Surrogate-model predictions for known or invented materials (not simulated directly)

ML-HSE06 predicts that La4Si3CN8F4 [C2] has an estimated minimum direct energy gap of 4.17 eV.

ML-HSE06 predicts that AmAlO3 [No. 62] has an estimated minimum direct energy gap of 2.78 eV.

ML-HSE06 predicts that Mg2PdF8 [No. 12] has an estimated minimum direct energy gap of 4.21 eV.

ML-r2SCAN predicts that HgCd(SCeN)4 [No. 14] has an estimated minimum direct energy gap of 1.02 eV.